Surrogate-model predictions

{"formula": "monoclinic HfO2", "sg": "P21/c", "case": "S on O's site next to Y on Hf's site", "xc": "ML-estimated HSE", "remark": "shallow levels aren't counted", "transition level above valence band (+3/+1) [eV]": 1.7}